Typical value at room temperature, ML-estimated bulk modulus of Ba$_{0.7}$Sr$_{0.3}$Fe$_{4}$Sb$_{12}$: 79 GPa
yeah Te$_{3}$Br$_{2}$ (space group P2$_{1}$/c, #14) has an ML-estimated formation enthalpy of -0.24 eV/atom
The ML-estimated indentation hardness of BiPrPt is usually quoted as 1.5 GPa.
Parameter used for Cs$_{0.85}$Rb$_{0.15}$HoS$_{2}$ [R$\bar{3}$m, #166] — ML-estimated band gap: 3.8 eV